1. YB12 on GaAs(100): ML-r²SCAN with HSE06 band edges (remark: this method failed a lab check) ΦBn 0.45 eV
2. ZrGa2 on GaN(000-1): ML-r²SCAN with HSE06 band edges (remark: this method failed a lab check) ΦBn 0.71 eV
3. TiCu on GaAs(110): ML-r²SCAN with HSE06 band edges (remark: this method failed a lab check) ΦBn 0.45 eV
4. ScNiGa2 on AlGaAs2(110): ML-r²SCAN with HSE06 band edges (remark: this method failed a lab check) ΦBn 0.71 eV